Learned estimates of DFT results for known or invented materials:

When a La$_{0.5}$Y$_{0.5}$Al$_{0.75}$In$_{0.25}$O$_{3}$/AgNbO$_{3}$ heterostructure grown on KNb$_{0.75}$Sb$_{0.25}$O$_{3}$(001) is calculated with an ML model of a dielectric-dependent hybrid + SOC (remark: this method failed a lab check), the valence band offset of La$_{0.5}$Y$_{0.5}$Al$_{0.75}$In$_{0.25}$O$_{3}$ with respect to AgNbO$_{3}$ is -1.0 eV.

When Mg$_{10}$Zn$_{27}$Ga$_{6}$Ir$_{5}$W$_{4}$ (R3m, No. 160) is calculated with ML-r²SCAN, the estimated energy gap is 0.0 eV.

When the Y$_{2}$Pd$_{4}$AlTe$_{3}$ (114) surface (P$\bar{4}$m2, No. 115) is calculated with ML-r²SCAN, the E$_{ads}$(Cl) from r2SCAN is -2.0 eV.

When MnV$_{2}$SbO$_{8}$ (Cmmm, No. 65) is calculated with ML-r2SCAN+U, the bulk modulus B is 218 GPa.

When In$_{0.64}$Zn$_{0.27}$Sn$_{0.09}$O$_{x}$ glass is calculated with ML-r²SCAN (remark: a learned potential made the glass), the ε(0) is 15.

We ran ML-r²SCAN on ordered In$_{2.75}$Ga$_{2.25}$Co (C2/m, No. 12) and found that its modulus of rigidity is 29 GPa.

When Na on Mg's site in Na2MgSi5O12 (P2/c) is calculated with ML-r2SCAN with HSE06 band edges (remark: further charges may be stable), the (1-/0) acceptor level above the valence band is 1.8 eV.

We ran ML-GGA-PBEsol on SrLaZn$_{4}$ (Pmmm, No. 47) and found that its formation energy from the elements is -0.3 eV/atom.

We ran ML-r2SCAN with HSE06 band edges on Zn on Sc's site in Sc2Se3 (C2/m) (in the growth that favours it most) (remark: further charges may be stable) and found that its E$_{form}$ (E$_{F}$ at midgap) is 0.8 eV.

We ran ML-r2SCAN with HSE06 band edges on Cl on O's site in HfSn3O8 (Pmmm) (remark: further charges may be stable) and found that its (0/1+) donor level above the valence band is 3.3 eV.

We ran ML-r²SCAN on Ca$_{6}$Cu$_{5}$NTiP$_{5}$ (P$\bar{6}$2m, No. 189) and found that its formation energy from the elements is -1.0 eV/atom.

We ran ML-r2SCAN with HSE06 band edges on a vacant cesium site (Va$_{\mathrm{Cs}}$) in Cs$_{2}$Li$_{2}$FeO$_{4}$ (R3m, No. 160) (at the chemical potential limit most favorable to the defect) (remark: further charges may be stable) and found that its E$_{form}$ (E$_{F}$ at midgap) is 0.9 eV.

When the (010) surface of La2Zr3B5Ir10 (Pmn21) is calculated with ML-r²SCAN, the work function Φ is 3.5 eV.

We ran ML-r2SCAN+rVV10 on Y$_{2}$Er$_{3}$S$_{5}$Br$_{5}$ (Fm$\bar{3}$m, No. 225) and found that its effective mass of a hole (m*$_{h}$) is 1.1 m_0.

When the (010) surface of Ba3ThMn6Zn3Cd3Te19 (Cc) is calculated with ML-r²SCAN, the IP is 5.1 eV.

We ran ML-r2SCAN+rVV10 with HSE06 band edges on a vacant sulfur site (Va$_{\mathrm{S}}$) in ordered ZnTe$_{0.8}$S$_{0.2}$ (P3m1, No. 156) (at the chemical potential limit most favorable to the defect) (remark: further charges may be stable) and found that its E$_{form}$ (E$_{F}$ at midgap) is 1.7 eV.

We ran an ML model of the study of a defect (r2SCAN, against HSE06's band edges) on a Mn substitutional on H in H6C5Br4N2O5 (P-1, No. 2) (remark: further charges may be stable) and found that its E$_{f}$(defect) at E$_{F}$ = (E$_{V}$ + E$_{C}$)/2 for the most favorable chemical potentials is 1.4 eV.

We ran ML-r²SCAN on Ba$_{3}$Lu$_{2}$In$_{2}$O$_{9}$ (R32, No. 155) and found that its r2SCAN-calculated ε$_{inf}$ is 4.1.

We ran ML-r²SCAN on Y$_{5}$Mg$_{8}$WSe$_{6}$ (Fmmm, No. 69) and found that its free-carrier plasma frequency is 2.4 eV.

We ran ML-r2SCAN+rVV10 with HSE06 band edges on the VN(100)/monolayer SnS$_{2}$ contact (remark: this method failed a lab check) and found that its electron barrier height is 0.1 eV.

When BaSmAlO$_{4}$ (P2$_{1}$2$_{1}$2$_{1}$, No. 19) is calculated with ML-r2SCAN+U, the electronic part of the relative permittivity (ε$_{el}$) is 3.8.

We ran ML-r2SCAN+rVV10 with HSE06 band edges on P63/mmc InGaO3(10-12) on C2/m In2Ge2O7(110) and found that its valence band offset of InGaO$_{3}$ with respect to In$_{2}$Ge$_{2}$O$_{7}$ is 0.1 eV.

When a terbium atom occupying a magnesium lattice site (Tb$_{\mathrm{Mg}}$) in magnesium telluride (P6$_{3}$mc, No. 186) is calculated with ML-r2SCAN with HSE06 band edges (remark: further charges may be stable; 4f levels left out), the (0/1+) donor level above the valence band is 2.8 eV.

We ran an ML model of a learned potential on amorphous As64Al28Ti8 oxide and found that its volumetric mass density is 3.3 g/cm^3.

We ran ML-r²SCAN on aluminum dissolved at low concentration in gold (P6$_{3}$/mmc, No. 194) and found that its heat of solution with respect to the pure elemental solute is -0.8 eV.

We ran ML-r2SCAN+rVV10 on an Ir(111) coating on WSi$_{2}$(001) (remark: this method failed a lab check) and found that its separation work is 5.0 J m-2.

We ran ML-r²SCAN on SrSc2Sn3F20 (P1) and found that its effective mass of a hole (m*$_{h}$) is 29 m_0.

When copper(I) hexafluoroarsenate (Fm$\bar{3}$m, No. 225) is calculated with ML-r²SCAN, the estimated energy gap is 0.0 eV.

When TlSb$_{4}$O$_{6}$At (P6/mmm, No. 191) is calculated with ML-HSE, the estimated energy gap is 2.4 eV.

When the (111) surface of Ba3Sr7Li4As8 (C2/m) is calculated with ML-r2SCAN+rVV10, the γ$_{surf}$ is 0.7 J m-2.

We ran ML-r2SCAN+rVV10 on Zr$_{0.54}$Sr$_{0.46}$O$_{1.54}$ glass (remark: a learned potential made the glass) and found that its volumetric mass density is 4.9 g/cm^3.

We ran ML-r2SCAN+rVV10 on the (105) surface of KCaAg2Te4 (I4mm) and found that its work function Φ is 4.3 eV.